- Ti7WN8 [Fm-3m], (311) surface plane: ML-DFT-r2SCAN surface formation energy 2.24 J/m^2
- a-Fe51Hf19Si23Ta7: ML-DFT-r2SCAN (remark: a learned potential made the glass) ΔE_f -0.19 eV/atom
- Na2CuV2O7 [C2/c], (001) surface plane, from the bulk band edges: ML-DFT-HSE06 VBM depth below vacuum 7.22 eV
- Ti6VIn3Tc2Ru12 [P-6m2]: ML-DFT-r2SCAN free-carrier plasma frequency 2.90 eV
- glassy Si0.53Ba0.27Al0.2O1.268N0.241: ML-r2SCAN with HSE06's shift (remark: a learned potential made the glass; this method failed a lab check) estimated Tauc gap 5.27 eV
- Sc3Al9Bi2 [Immm]: ML-DFT-r2SCAN free-carrier plasma frequency 4.05 eV
- Sr5As8 [C2/m]: ML-DFT-HSE06 estimated energy band gap 1.25 eV
- a-SiO2/MgSr interface: ML-DFT-r2SCAN (remark: a learned potential made the glass; this method failed a lab check) effective metal work function 2.91 eV
- 1L-BiOBr/Ni (100) interface: ML-r2SCAN+rVV10 with HSE06 band edges (remark: this method failed a lab check) E_c − E_F at the interface -0.50 eV
- Sc4FeSn4Pt3Rh4 [P4/mmm]: ML-DFT-r2SCAN E_f -0.86 eV/atom
- Mo2Cr21In6 [Fm-3m], (111) surface plane: ML-DFT-r2SCAN E_ad of F using r²SCAN -1.90 eV
- FeTiAsSe2 [P21/m], Se_Fe–Fe_Se double antisite, charge: 0: ML-DFT-r2SCAN formation energy of a close antisite pair 3.31 eV
- Si0.09375Ge0.90625/In0.375Ga0.625As0.125P0.875 on Ge(110): ML-HSE06 with spin–orbit coupling (remark: this method failed a lab check) valence-band edge of Si0.09375Ge0.90625 above that of In0.375Ga0.625As0.125P0.875 0.88 eV
- La2Dy3Zn4 [P-1]: ML-DFT-r2SCAN resistivity ρ at 300 K 142 uOhm cm
- In0.5625Ga0.4375As/AlAs0.4375Sb0.5625 heterojunction on a (001) Si0.125Ge0.875 substrate: ML-HSE06 with spin–orbit coupling (remark: this method failed a lab check) valence-band edge of In0.5625Ga0.4375As above that of AlAs0.4375Sb0.5625 -0.10 eV
- bcc vanadium metal, Mn as a dilute alloying solute: ML-DFT-r2SCAN heat of solution ΔH_sol from the pure element -0.34 eV